Within ML-r2SCAN+rVV10, non-crystalline 76.8WO3-17.9TiO2-5.3Nb2O5 (mol%) (remark: a learned potential made the glass) is found to have a mass density ρm of 5.04 g/cm³. non-crystalline In41Si14Se45 was studied in ML-r2SCAN+rVV10 (remark: a learned potential made the glass), where its mass density ρm equals 5.25 g/cm³.